Estimates from a network trained on simulations for possibly hypothetical materials (not first-principles results)

* Ag7PS6 (P213), interstitial H, in the growth that favours it most: ML-r²SCAN with HSE06 band edges (remark: further charges may be stable) formation energy (EF = Eg/2) 0.98 eV
* Ba3Mo2As4 (#216), H interstitial: an ML model of the study of a defect (r²SCAN, against HSE06's band edges) (remark: further charges may be stable) defect formation energy at mid-gap under the most favorable growth conditions 0.65 eV
* Ba3ZnNb2O9 (#164), H interstitial, in the growth environment that most promotes this defect: ML-r²SCAN with HSE06 band edges (remark: further charges may be stable) formation energy (EF = Eg/2) 0.40 eV
* PbSiSe3 (#12), Si-site vanadium, in the growth environment that most promotes this defect: ML-r²SCAN+rVV10 with HSE06 band edges (remark: further charges may be stable) formation energy (EF = Eg/2) 0.46 eV
* TiS2 (R-3m), interstitial H: an ML model of the study of a defect (r²SCAN+rVV10, against HSE06's band edges) (remark: further charges may be stable) defect formation energy at mid-gap under the most favorable growth conditions 0.76 eV
* ZnSb2O6 (C2/m), O vacancy, in the growth that favours it most: ML-r²SCAN with HSE06 band edges (remark: further charges may be stable) formation energy (EF = Eg/2) 0.20 eV
* Ca6TiO8 (#225), O self-interstitial, in the growth environment that most promotes this defect: ML-r²SCAN with HSE06 band edges (remark: further charges may be stable) formation energy (EF = Eg/2) 2.04 eV
* BaSc2In2O7 (#136), H interstitial, in the growth environment that most promotes this defect: ML-r²SCAN with HSE06 band edges (remark: further charges may be stable) formation energy (EF = Eg/2) 0.51 eV